Values estimated by a neural network for materials that may not exist (not simulated directly).

Within ML-HSE06 with spin–orbit coupling, In0.1875Al0.8125As0.25Sb0.75/Al0.875Ga0.125Sb on InP(001) (remark: this method failed a lab check) is found to have a hole barrier from the first layer into the second of -0.12 eV. Within ML-HSE06 with spin–orbit coupling, the In0.375Ga0.625As0.8125Sb0.1875/InP heterojunction (substrate: InP(110)) (remark: this method failed a lab check) is found to have a hole barrier from the first layer into the second of 0.67 eV. Within ML-HSE06 with spin–orbit coupling, Zn0.6875Cd0.3125Se/Zn0.9375Mg0.0625Se on GaAs(001) (remark: this method failed a lab check) is found to have a hole barrier from the first layer into the second of 0.14 eV. the InGaP (18.75% In)/AlAs heterojunction (substrate: GaAs(001)) was studied in ML-HSE06 with spin–orbit coupling (remark: this method failed a lab check), where its hole barrier from the first layer into the second equals 0.21 eV. Within ML-HSE06 with spin–orbit coupling, the InAlAs (43.75% In)/GaAsSb (68.75% Sb) heterojunction (substrate: In0.75Al0.25As(001)) (remark: this method failed a lab check) is found to have a hole barrier from the first layer into the second of -0.72 eV. Within ML-HSE06 with spin–orbit coupling, the Ge/Si0.6875Ge0.21875Sn0.09375 heterojunction (substrate: AlAs0.6875P0.3125(001)) (remark: this method failed a lab check) is found to have a hole barrier from the first layer into the second of 0.46 eV. Within ML-HSE06 with spin–orbit coupling, the In0.125Al0.625Ga0.25N/InAlN (6.25% In) heterojunction (substrate: GaN(0001)) (remark: this method failed a lab check) is found to have a hole barrier from the first layer into the second of 0.24 eV. the InGaAs (12.5% In)/InAlAs (56.25% In) heterojunction (substrate: In0.3125Al0.6875As0.9375P0.0625(001)) was studied in ML-HSE06 with spin–orbit coupling (remark: this method failed a lab check), where its hole barrier from the first layer into the second equals 0.21 eV. In0.6875Ga0.3125As/In0.5Al0.5As0.5P0.5 on AlAs0.875Sb0.125(001) was studied in ML-HSE06 with spin–orbit coupling (remark: this method failed a lab check), where its hole barrier from the first layer into the second equals 0.62 eV. Within ML-HSE06 with spin–orbit coupling, the AlGaSb (25% Al)/InAsP (18.75% P) heterojunction (substrate: InP(110)) (remark: this method failed a lab check) is found to have a hole barrier from the first layer into the second of 0.70 eV. Within ML-HSE06 with spin–orbit coupling, GaAs0.8125P0.1875/ZnS0.1875Se0.8125 on GaAs(001) (remark: this method failed a lab check) is found to have a hole barrier from the first layer into the second of 0.91 eV. the Hg0.1875Zn0.75Cd0.0625Te/CdMgSe (56.25% Cd) heterojunction (substrate: Zn0.0625Cd0.9375Se(001)) was studied in ML-HSE06 with spin–orbit coupling (remark: this method failed a lab check), where its hole barrier from the first layer into the second equals 1.32 eV.